Rough figures, taken from calculations and perturbed at random.

The predicted energy of the Ge-site substitutional defect in the first atomic layer on the Si₀.₇₅Ge₀.₂₅ side, relative to the primary interface site for substitutional Se on Ge or Si sites at the Si₀.₇₅Ge₀.₂₅/Si(110) interface (1.19×10¹⁴/cm²) (remark: the alloy is an ordered stand-in), using approximate r2SCAN meta-GGA, is about 0.0 eV.
Our approximate HSE06 hybrid DFT estimate of the energy change on moving the impurity from the main interface site to a substitutional site in the germanium interior for GaAs on Ge(001) with Al incorporated on Ge sites at the interface (1.55×10¹⁴/cm²) is about 0.8 eV.
The approximate r2SCAN meta-GGA data give the energy of the Ge-site substitutional defect in the first atomic layer on the Si₀.₅Ge₀.₅ side, relative to the primary interface site for Al in place of Ge or Si at the interface of Si0.5Ge0.5 on Ge(001) (1.55×10¹⁴ per cm²) (remark: the alloy is an ordered stand-in) as 0.03 eV.
For reference, the approximate r2SCAN meta-GGA dopant energy when replacing indium in the seventh atomic layer on the InP side, referenced to the principal interface site for a substitutional Fe impurity (Al or In site) at the In₀.₅Al₀.₅As/InP(001) interface (1.43×10¹⁴/cm²) is about 0.1 eV.
The approximate HSE06 hybrid DFT data give the energy change on moving the impurity from the main interface site to a substitutional site in the silicon interior for B substituting for Ge or Si at the Si/Si₀.₇₅Ge₀.₂₅(001) interface (1.66×10¹⁴/cm²) (remark: the alloy is an ordered stand-in) as 0.12 eV.
Within the approximate HSE06 hybrid DFT approximation, the ΔE (substituting for Ge in Ge atomic layer 2, relative to the main interface site) for GaAs on Ge(110) with Bi incorporated on Ge sites at the interface (1.46×10¹⁴/cm²) takes the value about 0.0 eV.
The energy of an interstitial in bulk GaP relative to the main interface site obtained with approximate HSE06 hybrid DFT for the Cu interstitial at the interface between GaP and the Si(001) substrate (1.69×10¹⁴/cm²) is about 0.66 eV.
With exchange and correlation described by approximate r2SCAN meta-GGA, the energy change on moving the impurity from the main interface site to a substitutional site in the first germanium atomic layer for the Ge/Si(110) heterojunction with Cl incorporated interstitially at the interface (1.59×10¹⁴/cm²) (remark: another sort of site lies lower) is about -0.13 eV.
Approximate HSE06 hybrid DFT | Zn in place of Al, Ga or In at the interface of In0.5Al0.5P on In0.5Ga0.5P(001) (1.55×10¹⁴ per cm²) | energy to move the impurity from the main interface site to the Ga site in the fourth atomic layer of In₀.₅Ga₀.₅P | 0.0 eV
For antimony replacing germanium or silicon at the interface between the Ge layer and the Si₀.₂₅Ge₀.₇₅(001) substrate (1.59×10¹⁴/cm²) (remark: the alloy is an ordered stand-in), approximate r2SCAN meta-GGA gives the energy for Si-site substitution in the Si₀.₂₅Ge₀.₇₅ interior with respect to the main interfacial site as 0.02 eV.
For substitutional In on Ge or Si sites at the Si₀.₇₅Ge₀.₂₅/Si(001) interface (1.69×10¹⁴/cm²) (remark: the alloy is an ordered stand-in), approximate r2SCAN meta-GGA gives the energy change on moving the impurity from the main interface site to a substitutional site in the silicon interior as 0.15 eV.
In the approximate HSE06 hybrid DFT description of a substitutional Be impurity (Al or In site) at the In₀.₅Al₀.₅As/InP(001) interface (1.43×10¹⁴/cm²), the energy for In-site substitution in the InP interior with respect to the main interfacial site is about 0.19 eV.
